Machine-learning estimates for real and hypothetical materials (not calculations):

According to ML-r2SCAN meta-GGA, a neutral Ni-site vacancy (VNi) in monoclinic Ni5Pd2 [#15] (Ni-rich) has a formation enthalpy of 1.05 eV.